# Output of a DFT surrogate for real and hypothetical materials (not calculations)

Crystal	Symmetry	Case	Method	Remark	Result
H2Mg2Si2O7	P-31m	at 300 K	ML-r2SCAN	-	frequency below which heat is carried (50%) 115 cm-1
Pr₂Li₄ZnAl₃	No. 115	-	ML-r2SCAN	-	interband ε2 (5 eV) 6.07
PtSiSb	No. 61	Bi_Sb center, in the growth that favours it most	ML-r2SCAN with HSE06 band edges	further charges may be stable	formation energy with Fermi level at valence band top (charge -1) 1.03 eV
KSnSb	No. 186	-	ML-r2SCAN and r2SCAN+rVV10	-	electronic polarisability 20.0 Å³ per formula unit
GeNb₂O₆	No. 9	-	ML-HSE06	-	birefringence 0.147
Cu₂SiSe₃(010) (Cc)/BN(110) (F-43m) interface	-	-	ML-r2SCAN+rVV10 with HSE06 band edges	-	conduction offset (film less substrate) -1.95 eV
Fe₃Zn	No. 194	neutral V_Fe center, Fe-rich	ML-r2SCAN	-	change of net moment -2.08 μB
Li₅Nd₄Si₄O₁₆F	No. 82	-	ML-r2SCAN	-	zero point energy 79 meV/atom
ordered Hf₀.₅Ti₀.₅Al₃	No. 123	-	ML-r2SCAN	-	elastic constant (C13) 60 GPa
Ga(N3)2	P21/c	-	ML-r2SCAN and r2SCAN+rVV10	-	birefringence 0.408
Cu₆GaSn	No. 25	-	ML-r2SCAN	-	wavelength (dip in reflectance) 561 nm
Sc₂VNi₃Sn₄	No. 115	-	ML-r2SCAN	-	permittivity at 633 nm (ε1) 2.5
NaCu3Ni3La(P2O7)4	P2	-	ML-r2SCAN+U	-	magnetisation 0.038 T
PMn2Al2	Pmmn	-	ML-r2SCAN	-	width of hyperbolic range 0.000 eV
La₂RhTe	No. 166	-	ML-r2SCAN+rVV10	-	formation energy with spin-orbit coupling -1.24 eV/atom
Ca₂GeN₂	No. 139	at 300 K	ML-r2SCAN	-	median speed (heat carriers) 3.31 km/s